{"compound": "amorphous Ge24Sb37Se39", "method": "ML-r2SCAN+rVV10", "remark": "a learned potential made the glass", "energy of formation from the elements [eV/atom]": -0.05}
{"compound": "a-Si58S42 (at.%, density 2.299 g/cm³)", "method": "ML-r2SCAN+rVV10", "remark": "a learned potential made the glass", "energy of formation from the elements [eV/atom]": -0.13}